Q: What does ML-r2SCAN with HSE06 band edges give for the interface between NbIr3 and AlN (0001) (remark: this method failed a lab check)?
A: The E_c − E_F at the interface is 3.37 eV.

Task: estimate the ML-r2SCAN with HSE06 band edges result for the interface between Nb3Au2 and GaN (000-1) (remark: this method failed a lab check).
Answer: E_c − E_F at the interface 1.02 eV

Q: What does ML-r2SCAN with HSE06 band edges give for the interface between Ni3Sb and AlN (000-1) (remark: this method failed a lab check)?
A: The E_c − E_F at the interface is 3.32 eV.

Task: estimate the ML-r2SCAN with HSE06 band edges result for the interface between LaIr5 and β-Ga2O3 (100) (remark: this method failed a lab check).
Answer: E_c − E_F at the interface 0.36 eV

Q: What does ML-r2SCAN with HSE06 band edges give for the interface between Rh2P and AlGaN2 (000-1) (remark: this method failed a lab check)?
A: The E_c − E_F at the interface is 2.27 eV.

Q: What does ML-r2SCAN with HSE06 band edges give for the interface between LaGe and 3C-SiC (100) (remark: this method failed a lab check)?
A: The E_c − E_F at the interface is 0.47 eV.

Task: estimate the ML-r2SCAN with HSE06 band edges result for the interface between Sc5Si3 and 4H-SiC (000-1) (remark: this method failed a lab check).
Answer: E_c − E_F at the interface 1.21 eV

Task: estimate the ML-r2SCAN with HSE06 band edges result for the interface between Mo2C and AlN (000-1) (remark: this method failed a lab check).
Answer: E_c − E_F at the interface 2.93 eV

Task: estimate the ML-r2SCAN with HSE06 band edges result for the interface between PtSn and CdSe (0001) (remark: this method failed a lab check).
Answer: E_c − E_F at the interface 0.01 eV

Task: estimate the ML-r2SCAN with HSE06 band edges result for the interface between CuAl2 and InGaP2 (110) (remark: this method failed a lab check).
Answer: E_c − E_F at the interface 0.80 eV

Q: What does ML-r2SCAN with HSE06 band edges give for Sc3In on H-terminated diamond(110) (remark: this method failed a lab check)?
A: The E_c − E_F at the interface is 4.73 eV.

Q: What does ML-r2SCAN with HSE06 band edges give for LaPt5 on CdZnTe2(110) (remark: this method failed a lab check)?
A: The E_c − E_F at the interface is 0.55 eV.